{"formula": "Sc₂Fe₂SeSO₁₂", "sg": "P-43m", "xc": "ML-r2SCAN+U", "predicted bandgap [eV]": 2.22}